ML-HSE06 + spin-orbit coupling gives the interface of ZnO with In0.375Al0.5625Ga0.0625N, strained to Cd0.1875Zn0.8125O (0001) a predicted second layer's gap of 2.6 eV.
ML-HSE06 + spin-orbit coupling predicts that the interface of In0.75Al0.25As with InAs0.1875P0.8125, strained to InP (001) has a predicted second layer's gap of 1.2 eV.
ML-HSE06 + spin-orbit coupling predicts that In0.375Ga0.625As/In0.9375Al0.0625P on InP(001) has a predicted second layer's gap of 1.5 eV.
ML-HSE06 + spin-orbit coupling predicts that AlP/In0.4375Ga0.5625P on InP(001) has a predicted second layer's gap of 1.3 eV.
ML-HSE06 + spin-orbit coupling gives the interface of Al0.5Ga0.5As0.25Sb0.75 with AlSb, strained to Zn0.625Cd0.375Se (001) a predicted second layer's gap of 1.0 eV.
ML-HSE06 + spin-orbit coupling predicts that GaAs0.9375P0.0625/CdS on GaAs(001) has a predicted second layer's gap of 2.0 eV.
ML-HSE06 + spin-orbit coupling predicts that the interface of GaAs with In0.75Ga0.25As, strained to InP (001) has a predicted second layer's gap of 0.44 eV.
ML-HSE06 + spin-orbit coupling predicts that the interface of In0.3125Ga0.6875N with Al0.3125Ga0.6875N, strained to GaN (0001) has a predicted second layer's gap of 3.8 eV.
ML-HSE06 + spin-orbit coupling predicts that the interface of GaAs with In0.25Ga0.75As0.5P0.5, strained to InP (110) has a predicted second layer's gap of 0.8 eV.
ML-HSE06 + spin-orbit coupling predicts that In0.6875Al0.0625Ga0.25As0.625P0.375/In0.125Al0.75Ga0.125As0.625Sb0.375 on InP(001) has a predicted second layer's gap of 1.6 eV.
ML-HSE06 + spin-orbit coupling gives the interface of InP with In0.9375Al0.0625As0.75Sb0.25, strained to InP (110) a predicted second layer's gap of 0.20 eV.
ML-HSE06 + spin-orbit coupling gives the interface of GaAs0.5625P0.4375 with MgS, strained to ZnSe (001) a predicted second layer's gap of 4.6 eV.